A fitted model's guesses (not calculations).

ML-HSE predicts that Ag8Ru3Sc4TiF28 (Pm) has a predicted least direct gap of 1.90 eV. ML-r2SCAN with HSE06 band edges gives manganese replacing sulfur in chalcopyrite CuBS2 (growth conditions giving the lowest defect formation energy) (remark: further charges may be stable) a formation energy with Fermi level at valence band top (charge +1) of 2.07 eV.